Estimated by a model fitted to DFT

[ML-r²SCAN+rVV10] AlB2-type YSi2(10-11) on Nb5N6(10-12): interfacial work of separation = 1.78 J/m2
[ML-r²SCAN+rVV10] Im-3m Cr(110) on Ama2 Sr2GeSe4(100) (remark: this method failed a lab check: work of separation): interfacial work of separation = 1.44 J/m2
[ML-r²SCAN+rVV10] Sn(110) on La2BiO2(103): interfacial work of separation = 0.87 J/m2
[ML-r²SCAN+rVV10] WSi2(001) on Ba2PCl(10-14) (remark: this method failed a lab check: work of separation): interfacial work of separation = 1.32 J/m2
[ML-r²SCAN+rVV10] P63/mmc Tm(0001) on Pnma Pt2Ge3(100): interfacial work of separation = 4.01 J/m2
[ML-r²SCAN+rVV10] Fm-3m Cs2SnCl6(100) on Fd-3m Ca2Ta2O7(100): interfacial work of separation = 0.63 J/m2
[ML-r²SCAN+rVV10] YNiSb(110) on ZnTe(110): interfacial work of separation = 1.61 J/m2
[ML-r²SCAN+rVV10] Nb5Se4(100) on GaGeTe(0001) (remark: this method failed a lab check: work of separation): interfacial work of separation = 0.19 J/m2
[ML-r²SCAN+rVV10] P-3m1 TiSe2(0001) on Im-3m Na(100): interfacial work of separation = 1.16 J/m2
[ML-r²SCAN+rVV10] MoC(10-10) on TaN(10-11) [P-6m2]: interfacial work of separation = 5.22 J/m2
[ML-r²SCAN+rVV10] SrTl(110) on CoGa(110): interfacial work of separation = 2 J/m2
[ML-r²SCAN+rVV10] Pm-3m ThTe(111) on Fm-3m Na2S(111) (remark: this method failed a lab check: work of separation): interfacial work of separation = 0.56 J/m2
[ML-r²SCAN+rVV10] CrB4(101) on LuS(100): interfacial work of separation = 2.63 J/m2
[ML-r²SCAN+rVV10] BeAl2O4(100)/CuPd(110) interface (remark: this method failed a lab check: a work of adhesion's change between two substrates): interfacial work of separation = 1.56 J/m2
[ML-r²SCAN+rVV10] P4/mcc NbTe4(100) on Fm-3m NaCl(110) (remark: this method failed a lab check: work of separation): interfacial work of separation = 0.21 J/m2
[ML-r²SCAN+rVV10] P6/mmm ThNi2(0001) on P4/mmm FePt(101): interfacial work of separation = 3.7 J/m2
[ML-r²SCAN+rVV10] LaPb3(110) on ScAlO3(100) (remark: this method failed a lab check: work of separation): interfacial work of separation = 1.53 J/m2
[ML-r²SCAN+rVV10] NbP(101) on V3B4(110): interfacial work of separation = 3.56 J/m2
[ML-r²SCAN+rVV10] Pbcn W2C(111) on P-3m1 Ag2F(01-11): interfacial work of separation = 2.67 J/m2
[ML-r²SCAN+rVV10] Sr(0001) on RbLuO2(10-14) (remark: this method failed a lab check: work of separation): interfacial work of separation = 0.48 J/m2
[ML-r²SCAN+rVV10] Ti2GaC(0001) on Ni3N(10-11): interfacial work of separation = 4.72 J/m2
[ML-r²SCAN+rVV10] LaMg3(111) on Ir(111): interfacial work of separation = 3.85 J/m2
[ML-r²SCAN+rVV10] Tl(10-11) on Nb(110): interfacial work of separation = 2.03 J/m2
[ML-r²SCAN+rVV10] ThSiO4(110) on SrCaGe(100): interfacial work of separation = 0.83 J/m2